non-crystalline Si0.63Al0.37OxNy (N/(N+O) = 0.36) by ML-r2SCAN meta-GGA (remark: a learned potential made the glass) → formation energy E_f -2.23 eV per atom
a-B11Hf28La51Ni10 by ML-r2SCAN meta-GGA (remark: a learned potential made the glass; the modulus is about 15% above a fully relaxed glass's) → Young's modulus of elasticity 38.8 GPa
AgAlO2 (silver aluminate) [Pna21, no. 33], Sc_{Al} defect by ML-r2SCAN with HSE06 band edges (remark: further charges may be stable) → (+1/0) donor level above the valence band 0.57 eV
Al2AsP [R3m], P on Al's site, in the growth that favours it most by ML-r2SCAN with HSE06 band edges (remark: further charges may be stable) → defect formation enthalpy with the Fermi energy at midgap 1.83 eV
Hg2NiPoO6 [R-3] by ML-r2SCAN+U → formation enthalpy -0.76 eV per atom
SiC (silicon carbide) [F-43m, no. 216], vanadium-on-silicon substitution by ML-HSE06 hybrid DFT (remark: further charges may be stable) → (0/-1) acceptor level above the valence band 1.94 eV
monoclinic TiS3(001) on top of orthorhombic SrN6(011) by ML-r2SCAN+rVV10 with HSE06 band edges → ΔE_v (TiS3 relative to SrN6) 1.10 eV
non-crystalline In14Si17Te69 by ML-r2SCAN+rVV10 (remark: a learned potential made the glass) → ΔE_f -0.08 eV per atom
Ir3Ag8In7Ca13 [P4/nbm, no. 125] by ML-r2SCAN meta-GGA → elastic shear modulus 22.0 GPa
non-crystalline Si0.79Al0.21OxNy (N/(N+O) = 0.48) by ML-r2SCAN+rVV10 (remark: a learned potential made the glass) → ΔE_f -2.01 eV per atom
AgSn2P3O12 [R-3c, no. 167], (10-14) surface plane, from the bulk band edges by ML-HSE06 hybrid DFT → ionization potential (IP) 8.24 eV
Ta2ZrMgSi2O12 [C2/c, no. 15] by ML-HSE06, on the structure from r2SCAN → HSE06 electronic dielectric constant 3.73
Ca2Hg2OF6 [Fd-3m, no. 227] by ML-r2SCAN+U → conduction-band effective mass 0.51 m_e
HfZn2O4 [P4122, no. 91], (116) surface plane by ML-r2SCAN meta-GGA → ionization potential (IP) 6.04 eV
interface of ZnxCd1−xTe (x = 0.1875) with CdTe on MgS0.0625Te0.9375(001) by ML-HSE06 + SOC (remark: this method failed a lab check) → ΔE_c (CdTe relative to Zn0.1875Cd0.8125Te) -0.07 eV
AlRbSiO4 [Pna21, no. 33] by ML-r2SCAN+rVV10 → elastic shear modulus 32.8 GPa
P63/mmc Mg(0001) on Fm-3m NaBr(100) by ML-r2SCAN+rVV10 with HSE06 band edges (remark: this method failed a lab check) → n-type Schottky barrier 1.86 eV
GaCoS3 [P-3m1, no. 164], Va_{S} defect by ML-HSE06 hybrid DFT (remark: further charges may be stable) → (0/-1) acceptor level above the valence band 1.24 eV
ZnMg2Ca3Ge3 [P41212, no. 92], Va_{Mg} defect by ML-HSE06 hybrid DFT (remark: further charges may be stable) → (0/-1) acceptor level above the valence band 0.00 eV
C28H26Cl6N4Pt [P-1, no. 2] by ML-r2SCAN+rVV10 → predicted band gap E_g 1.96 eV
CrPt on amorphous HfO2 by ML-r2SCAN meta-GGA (remark: a learned potential made the glass) → unrelaxed interfacial separation energy per unit area 2.63 J m⁻²
Co4NbYB4 [P4/mmm, no. 123] by ML-r2SCAN meta-GGA → predicted band gap E_g 0.00 eV
KBF4 (potassium tetrafluoroborate) [Pnma, no. 62], (001) surface plane, from the bulk band edges by ML-HSE06 hybrid DFT → ionization potential (IP) 10.59 eV
Pb2Mn3EuCs6F18 [P-1, no. 2] by ML-r2SCAN+U → elastic shear modulus 14.0 GPa